Compound; Space group; Method; E(VB) − E(VB−1) [eV]
Rb2Al2Si3Se10; Fdd2; ML-r2SCAN; 0.002
thallium aluminum fluoride (Tl₂AlF₅); P4/mmm; ML-r2SCAN+rVV10; 0.469
calcium gold sulfide (CaAu₂S₄); Pnma; ML-r2SCAN; 0.002
ScAuSnSeS₂; Cmcm; ML-r2SCAN+rVV10; 0.389
Sc₂Ag₆Sn₃Se₃S₉; Cmc2₁; ML-r2SCAN; 0.006
barium manganese oxide (Ba₉Mn₇O₂₁); R3̄c; ML-r2SCAN; 0.001
PuO2(SeO3); Cc; ML-r2SCAN; 0.088
SrSnSeS; P6₃mc; ML-r2SCAN+rVV10; 0.988
RaLi2GeF8; P3m1; ML-r2SCAN+rVV10; 0.008
BaCdOS; P6₃mc; ML-r2SCAN+rVV10; 0.001
In2CsCuCl4; Cc; ML-r2SCAN+rVV10; 0.119
Na₄Li₇V₄AgS₁₆; Ama2; ML-r2SCAN+rVV10; 0.007
Ba5Sb2Te2; P4/mmm; ML-r2SCAN+rVV10; 0.002
cesium bromide (Cs₆Br₇); P2/m; ML-r2SCAN+rVV10; 0.003
lead thulium copper selenide (PbTmCuSe₃); Pnma; ML-r2SCAN; 0.002
TlVO₂Br₂; P2₁/m; ML-r2SCAN; 0.085